| Compound | Space group | Theory | Interband part of Im ε(ω) at a photon energy of 1 eV |
|---|---|---|---|
| AuGe2Te4 | P3m1 | ML-r2SCAN+rVV10 | 27 |
| Pd2CaAl2 | P-3m1 | ML-DFT (r2SCAN) | 20 |
| GdVSe4 | Cmmm | ML-r2SCAN+rVV10 | 8 |
| Ni3As5Pb2 | Pnma | ML-DFT (r2SCAN) | 35 |
| Ti3SiC | Cmcm | ML-DFT (r2SCAN) | 19 |
| Mg15Al4In | P4/mmm | ML-DFT (r2SCAN) | 40 |
| CaRhGa6 | P4/mmm | ML-DFT (r2SCAN) | 35 |
| WMg3Ga2C2 | P3m1 | ML-DFT (r2SCAN) | 26 |
| SrRhInSi2 | I-4m2 | ML-DFT (r2SCAN) | 22 |
| BaLa2Ge2In2 | R-3m | ML-DFT (r2SCAN) | 19 |
| Ag3InAl2 | Cmcm | ML-DFT (r2SCAN) | 41 |
| Mn2Co3Pd3 | Pmmm | ML-DFT (r2SCAN) | 26 |
| Mn5Ir3B | P63/mcm | ML-DFT (r2SCAN) | 42 |
| RhPtZnSn | I-4m2 | ML-DFT (r2SCAN) | 14 |
| Pt3NiIn7 | Amm2 | ML-DFT (r2SCAN) | 32 |
| SnNiRhZn | F-43m | ML-DFT (r2SCAN) | 8 |
| La2ScBa3Al4 | P-4m2 | ML-DFT (r2SCAN) | 31 |
| Ca5Zn4 | Pmma | ML-DFT (r2SCAN) | 30 |
| Ag2Y2Zn7 | Cmmm | ML-DFT (r2SCAN) | 43 |
| PrSc3Al8 | P-4b2 | ML-DFT (r2SCAN) | 32 |
| V12GeCSe11S3 | R-3m | ML-DFT (r2SCAN) | 12 |
| Zr3Cu | C2/m | ML-DFT (r2SCAN) | 52 |
| Y3Ni2Si4 | C2/m | ML-DFT (r2SCAN) | 28 |
| La12V6Sn | P-3 | ML-DFT (r2SCAN) | 49 |